# Properties predicted by machine learning

ML-r²SCAN+rVV10 gives cubic BaO(100) on orthorhombic LaOS(201) (remark: this method failed a lab check) an interface separation energy of 0.70 J/m².

ML-HSE06 hybrid DFT predicts that NaPrTe2 (space group I41/amd) (remark: 4f levels left out) has an estimated VBM–CBM gap of 1.61 eV.